Estimated by a model fitted to DFT

{"formula": "P63/mcm Sc5Si3(10-10) on I-4 Zr3Te(100)", "xc": "ML-estimated r2SCAN+rVV10", "work of separation per unit area [J/m2]": 2.5}
{"formula": "cubic LiCl(100)/cubic Cs2TeCl6(110)", "xc": "ML-estimated r2SCAN+rVV10", "work of separation per unit area [J/m2]": 0.2}
{"formula": "Mo(110) coating on LaPO4(001)", "xc": "ML-estimated r2SCAN+rVV10", "remark": "this method failed a lab check: a work of adhesion's change between two substrates", "interface separation energy [J/m2]": 1.1}
{"formula": "hexagonal Ta2GaC(0001)/monoclinic Ir4Si5(100)", "xc": "ML-estimated r2SCAN+rVV10", "work of separation per unit area [J/m2]": 4.1}
{"formula": "hexagonal Re(0001)/fcc Au(100)", "xc": "ML-estimated r2SCAN+rVV10", "work of separation per unit area [J/m2]": 3.3}
{"formula": "Pnma BaCeO3(010) on R3m GeTe(11-20)", "xc": "ML-estimated r2SCAN+rVV10", "work of separation per unit area [J/m2]": 0.8}
{"formula": "Im-3m Li(100) on P6/mmm BaAg5(11-21)", "xc": "ML-estimated r2SCAN+rVV10", "work of separation per unit area [J/m2]": 1.3}
{"formula": "monoclinic NbSb2(001)/orthorhombic Ag2O3(010)", "xc": "ML-estimated r2SCAN+rVV10", "remark": "this method failed a lab check: work of separation", "work of separation per unit area [J/m2]": 7.7}
{"formula": "orthorhombic PdGe(101)/cubic LaNi2(111)", "xc": "ML-estimated r2SCAN+rVV10", "work of separation per unit area [J/m2]": 2.5}
{"formula": "Pnma GdScO3(100) on Pnma SrSnO3(001)", "xc": "ML-estimated r2SCAN+rVV10", "work of separation per unit area [J/m2]": 3}
{"formula": "Fm-3m VN(100) on I4/mcm Ta2B(001)", "xc": "ML-estimated r2SCAN+rVV10", "work of separation per unit area [J/m2]": 4.1}
{"formula": "hexagonal Zn(0001)/hexagonal NiSb(0001)", "xc": "ML-estimated r2SCAN+rVV10", "work of separation per unit area [J/m2]": 2.6}
{"formula": "I-4 Ni3P(110) on P4/mmm MnGa(001)", "xc": "ML-estimated r2SCAN+rVV10", "work of separation per unit area [J/m2]": 3.4}
{"formula": "cubic BeS(110)/tetragonal SnO2(101)", "xc": "ML-estimated r2SCAN+rVV10", "work of separation per unit area [J/m2]": 2}
{"formula": "P63/mmc Hf(0001) on F-43m ZnTe(111)B", "xc": "ML-estimated r2SCAN+rVV10", "remark": "this method failed a lab check: work of separation", "work of separation per unit area [J/m2]": 2.1}
{"formula": "Pm-3m ScAl3(110) on F-43m CdTe(110)", "xc": "ML-estimated r2SCAN+rVV10", "remark": "this method failed a lab check: work of separation", "work of separation per unit area [J/m2]": 1.1}
{"formula": "bcc Li(110)/orthorhombic Nb3B4(101)", "xc": "ML-estimated r2SCAN+rVV10", "work of separation per unit area [J/m2]": 2.6}
{"formula": "R-3 BaSnF6(11-20) on I4/mmm Na2HgO2(001)", "xc": "ML-estimated r2SCAN+rVV10", "work of separation per unit area [J/m2]": 0.4}
{"formula": "hexagonal Nb5N6(10-10)/cubic Cu3Au(100)", "xc": "ML-estimated r2SCAN+rVV10", "work of separation per unit area [J/m2]": 3.5}
{"formula": "rock-salt HgPo(100)/orthorhombic BaPd(010)", "xc": "ML-estimated r2SCAN+rVV10", "work of separation per unit area [J/m2]": 2}
{"formula": "CuAu(101) coating on MoSi2(001)", "xc": "ML-estimated r2SCAN+rVV10", "remark": "this method has passed no lab check, and failed one on pairs that react", "interface separation energy [J/m2]": 2.8}
{"formula": "fcc Au(111)/half-Heusler TmNiSb(110)", "xc": "ML-estimated r2SCAN+rVV10", "remark": "this method failed a lab check: work of separation", "work of separation per unit area [J/m2]": 2.2}
{"formula": "tetragonal Hf3Ge2(110)/rhombohedral PdCoO2(0001)", "xc": "ML-estimated r2SCAN+rVV10", "work of separation per unit area [J/m2]": 5.4}
{"formula": "cubic FeCo(110)/cubic ZrIr3(111)", "xc": "ML-estimated r2SCAN+rVV10", "work of separation per unit area [J/m2]": 4.5}